However they are worded, all statements below give machine-learned estimates of the named method's results, not calculations or measurements. Some random noise has been added.

The ML-DFT (r2SCAN) number for the segregation energy per atom (most stable interface position minus a position inside the semiconductor) of the Nb<sub>3</sub>Pt/Si(110) heterointerface hosting an extra O atom between lattice sites (remark: an idealized interface) is about -0.17 eV.
Density functional theory with ML-DFT (r2SCAN) puts the interfacial work of separation for the Tl(0001)/B-terminated W<sub>2</sub>B(001) boundary decorated with 1/2 ML of C (remark: not checked against measurements) at 0.8 J/m2.
The work of separation (relaxed separated slabs minus the joined interface, per unit area, with the impurity on its preferred side) that ML-r2SCAN+rVV10 assigns to the Cu(111)-on-N-terminated tungsten carbide-structured TaN(10-12) interface carrying 7.8 atoms/nm² of N (remark: this method has passed no lab check, and failed one on pairs that react) is about 0.8 J/m2.
Next is a N–Zr defect pair (N_Te–Zr_Zn) in zinc-blende ZnTe, where ML-hybrid DFT (HSE06) puts the binding energy (positive if they attract) (between neutral defects) at 3.1 eV.
The work of separation (relaxed separated slabs minus the joined interface, per unit area, with the impurity on its preferred side) obtained with ML-DFT (r2SCAN) for a layer of Sn(100) on a substrate of HfN(001) with H impurities at 8.0e14 cm⁻² sandwiched between them (remark: not checked against measurements) is 0.9 J/m2.
With ML-r2SCAN+rVV10, the relaxed work of separation (impurity left on the energetically preferred surface) for Cr(110) on NaCl(001) with 1.1e15 Cl atoms per square centimetre between them (remark: this method failed a lab check: a work of adhesion's change between two substrates) is 0.4 J/m2.
With exchange and correlation described by ML-DFT (r2SCAN), the segregation energy (energy change on moving the dopant from inside the semiconductor to its most stable interface site) for Zn at a site normally held by Si at the PdSi/Si(110) interface (remark: an idealized interface) is about -2.0 eV.
As for Co on Ge's site next to interstitial Ag in rutile GeO2 (P42/mnm), the binding energy (positive if they attract) (between neutral defects) with ML-hybrid DFT (HSE06) comes out at 3.2 eV.
Checked the ML-r2SCAN+rVV10 relaxed separation work (lower of the values for leaving the impurity on the film or on the substrate) for the Tl(0001)/Si<sub>2</sub>N<sub>2</sub>O(110) interface after the addition of a sheet density of 1.4e15 F atoms per cm² (remark: this method failed its lab check) and got 1.8 J/m2.
Applied to a defect pair in monolayer WSe<sub>2</sub> with Bi on the W sublattice next to Sn substituting for W (remark: all defects neutral), ML-hybrid DFT (HSE06) gives the pair binding energy as 1.3 eV.
With ML-hybrid DFT (HSE06), the E_bind for neutral pair from neutral constituents (positive means attraction) for a pair made of a N interstitial and a Cl interstitial in diamond-cubic germanium is 0.7 eV.
In the case of the Sr(111)/Ta<sub>2</sub>C(01-11) boundary decorated with O impurities at 1.1e15 cm⁻² (remark: this method has passed no lab check, and failed one on pairs that react), the work of separation from ML-r2SCAN+rVV10 is 2.3 J/m2.
Applied to interstitial Cl next to interstitial Pd in hexagonal La2O3 (P-3m1), ML-hybrid DFT (HSE06) gives the binding energy (positive if they attract) (between neutral defects) as 4.5 eV.
For interstitial Cl at the buried interface of Tl-covered Ge(110) (remark: an idealized interface), ML-DFT (r2SCAN) gives the segregation energy as -4.07 eV.
If ML-r2SCAN+rVV10 is used for Pb(001) on Sn-terminated Zr<sub>2</sub>SnC(0001) with 1.0e15 atoms/cm² of B where the two meet (remark: this method has passed no lab check, and failed one on pairs that react), the resulting interfacial work of separation (both surfaces relaxed, impurity retained by the one that binds it more strongly) is 0.8 J/m2.
Next is substitutional O on the Mo site as a nearest neighbour of substitutional Cd on the Te site in monolayer MoTe<sub>2</sub>, where ML-hybrid DFT (HSE06) puts the pair dissociation energy (energy needed to split the neutral pair into isolated neutral defects) at 1.5 eV.
Within the ML-hybrid DFT (HSE06) approximation, the complex binding energy for neutral defects (> 0 is attractive) for a vanadium interstitial next to a carbon interstitial in GaN takes the value 3.50 eV.
